Read every value below as a machine-learned estimate of what the stated method would give, not as a calculation or measurement. Some random noise has been added.

At the ML-estimated HSE06 level, the interstitial-to-cluster binding energy for the complex formed when one Al atom in an interstitial position joins the Al3V cluster in germanium (remark: all defects neutral) is 3.4 eV.
Q: What is the ML-estimated HSE06 interstitial trapping energy for the complex formed when the N_i defect joins the dopant-decorated vacancy Sn2V in diamond cubic Si (Fd-3m) (remark: all defects neutral)? A: 3.3 eV.
Modelling an interstitial N atom bound to a vacancy with two N on neighbouring lattice sites in Ge (remark: all defects neutral) with ML-estimated HSE06, one finds that the binding energy of the added interstitial is 2.34 eV.
The capture energy (drop in energy on adding one neutral interstitial to the neutral cluster) for the complex formed when an interstitial Zr atom joins a vacant site bordered by four Bi in substitutional positions in diamond-cubic Ge (Fd-3m), according to ML-estimated HSE06, is 1.1 eV.
If ML-estimated HSE06 is used for C at an interstitial site added to a cluster of two Sn substituted next to a vacancy in diamond-cubic Ge (Fd-3m) (remark: all defects neutral), the resulting binding energy of the added interstitial is about 4.4 eV.
Entry for Ca on Ge's site next to Mn on Ge's site in diamond-cubic Ge (Fd-3m): ML-estimated HSE06 E$_{bind}$ (neutral pair from neutral constituents, positive if bound) = 1.3 eV.
With ML-estimated HSE06, the binding energy (neutral defects, positive if bound) for the F–Zr complex (F_Si–Zr_Si) in zinc-blende Si0.5Ge0.5 (F-43m, an ordered alloy) is about 1.79 eV.
Here the neutral-interstitial binding energy for the P2V cluster in diamond cubic silicon after capturing an extra Mo atom between lattice sites is given by ML-estimated HSE06 as about 2.6 eV.
The short answer is that the ML-estimated HSE06 binding energy for neutral defects (energy cost of separating the pair) for the As-Zn pair (As_{Si}–Zn_{i}) in silicon-I is about 0.4 eV.
The ML-estimated HSE06 prediction for the binding energy (positive if they attract) (between neutral defects) of the vanadium interstitial complexed with a calcium-on-silicon substitution in zincblende GeSi (alloy in an ordered configuration) is 2.15 eV.
